# Machine-learning estimates

Si2H2Se3 (P61), (10-10) surface by ML-r²SCAN+rVV10 => specific surface energy 0.16 J m-2
amorphous Te-Sb (30 at.% Sb, balance Te) by ML-r²SCAN+D3 (remark: a learned potential made the glass) => predicted bandgap without tail states 0.86 eV
Lu2O12Si3V2 (I4_1/acd, tetragonal) by ML-r²SCAN+U and HSE06 => ε_s 11.6
interface of In0.75Ga0.25As with AlAs (substrate: GaAs(001)) by ML-HSE06 + SOC (remark: this method failed a lab check) => VBO (In0.75Ga0.25As relative to AlAs) 0.82 eV